rhombohedral Ga7Te10(01-12) on top of rhombohedral NaInSe2(11-20); ML-r2SCAN+rVV10 with HSE06 band edges; valence-band edge of Ga7Te10 above that of NaInSe2 1.1 eV
BaSr2RhIn in P4/mmm; ML-DFT-r2SCAN; formation enthalpy -0.3 eV per atom
Zr4AgC2 in P4/mmm; ML-DFT-r2SCAN; ωp 3.0 eV
AgSbSO2F6 in P-1; ML-DFT-r2SCAN; effective mass of electrons 9 mₑ
scheelite-type CaZnF4(001) on top of monoclinic BaTi2O5(10-1); ML-r2SCAN+rVV10 (remark: this method failed a lab check); separation work 1.3 J m-2
amorphous 57.1SiO2·37GeO2·5.8Al2O3; ML-r2SCAN+rVV10 (remark: a learned potential made the glass); Young's modulus 60 GPa
BiCr4S8 in Pnma; ML-DFT-r2SCAN; estimated VBM–CBM gap 0.0 eV
ThAg2Cd in Fm-3m; ML-DFT-r2SCAN; B0 91 GPa